{"formula": "amorphous In86Ag8Ga6 oxide", "xc": "ML-r²SCAN+rVV10", "remark": "a learned potential made the glass", "Young's modulus E [GPa]": 104}